Surrogate-model predictions

| formula | method | remark | W$_{sep}$ [J/m2] |
|---|---|---|---|
| Cu (001)/ReB$_{2}$ (10$\bar{1}$0) interface | estimated r2SCAN+rVV10 | this method has passed no lab check, and failed one on pairs that react | 3.96 |
| Im-3m Li(110) on Pm-3n V3Ge(110) | estimated r2SCAN+rVV10 | - | 2.17 |